{"compound": "PtP2O6", "space_group": "Pmna", "system": "Cl on O's site", "method": "ML-HSE06", "remark": "further charges may be stable", "(0/−1) thermodynamic transition level above the valence band edge [eV]": 2.41}
{"compound": "CdGaAlSiAs4", "space_group": "Pc", "system": "Va_Ga", "method": "ML-HSE06", "remark": "further charges may be stable", "(0/−1) thermodynamic transition level above the valence band edge [eV]": 0.48}
{"compound": "AgBiSeCl2", "space_group": "Cmcm", "system": "Ag on Bi's site", "method": "ML-HSE06", "remark": "further charges may be stable", "(0/−1) thermodynamic transition level above the valence band edge [eV]": 0.00}
{"compound": "CsSnSe3", "space_group": "P-1", "system": "N_Se", "method": "ML-HSE06", "remark": "further charges may be stable", "(0/−1) thermodynamic transition level above the valence band edge [eV]": 1.50}
{"compound": "CrSbS3", "space_group": "P21/m", "system": "S_Cr", "method": "ML-r2SCAN+rVV10 with HSE06 band edges", "remark": "further charges may be stable", "(0/−1) thermodynamic transition level above the valence band edge [eV]": 0.36}
{"compound": "Ge5Si11", "space_group": "Cm", "system": "Fe on Ge's site", "method": "ML-DD-RSH-CAM", "remark": "further charges may be stable", "(0/−1) thermodynamic transition level above the valence band edge [eV]": 0.59}
{"compound": "In2NbO5", "space_group": "C2/c", "system": "In_Nb", "method": "ML-DD-RSH-CAM", "remark": "further charges may be stable", "(0/−1) thermodynamic transition level above the valence band edge [eV]": 0.94}
{"compound": "TbPO4", "space_group": "I41/amd", "system": "Mg on Tb's site", "method": "ML-HSE06", "remark": "further charges may be stable; 4f levels left out", "(0/−1) thermodynamic transition level above the valence band edge [eV]": 0.59}
{"compound": "SrCa2P2", "space_group": "P-3m1", "system": "Li_Ca", "method": "ML-r2SCAN+rVV10 with HSE06 band edges", "remark": "further charges may be stable", "(0/−1) thermodynamic transition level above the valence band edge [eV]": 0.38}
{"compound": "Li5AlTe4", "space_group": "Pmmn", "system": "Va_Al", "method": "ML-DD-RSH-CAM", "remark": "further charges may be stable", "(0/−1) thermodynamic transition level above the valence band edge [eV]": 1.50}
{"compound": "Mg2SnSiAs4", "space_group": "I-4", "system": "O on As's site", "method": "ML-r2SCAN+rVV10 with HSE06 band edges", "remark": "further charges may be stable", "(0/−1) thermodynamic transition level above the valence band edge [eV]": 0.85}
{"compound": "Sn4PoSe3", "space_group": "Pm", "system": "Po on Se's site", "method": "ML-DD-RSH-CAM", "remark": "further charges may be stable", "(0/−1) thermodynamic transition level above the valence band edge [eV]": 0.62}
{"compound": "SiSeS", "space_group": "P21/c", "system": "N on Se's site", "method": "ML-DD-RSH-CAM", "remark": "further charges may be stable", "(0/−1) thermodynamic transition level above the valence band edge [eV]": 1.38}
{"compound": "BaTa2O6", "space_group": "P42/mnm", "system": "F on O's site", "method": "ML-HSE06", "remark": "further charges may be stable", "(0/−1) thermodynamic transition level above the valence band edge [eV]": 4.30}
{"compound": "LaCuOSe", "space_group": "P4/nmm", "system": "N on O's site", "method": "ML-DD-RSH-CAM", "remark": "further charges may be stable", "(0/−1) thermodynamic transition level above the valence band edge [eV]": 0.22}
{"compound": "BaIn2O4", "space_group": "P21/m", "system": "K_Ba", "method": "ML-DD-RSH-CAM", "remark": "further charges may be stable", "(0/−1) thermodynamic transition level above the valence band edge [eV]": 1.61}